Surrogate-model predictions for known or invented materials.

* melt-quenched amorphous Ge$_{28}$S$_{57}$Se$_{15}$: ML-r2SCAN+rVV10 (remark: a learned potential made the glass) formation energy -0.21 eV/atom
* amorphous Sn34In29Ge25Cu12 oxide: ML-r2SCAN+rVV10 (remark: a learned potential made the glass) formation energy -1.72 eV/atom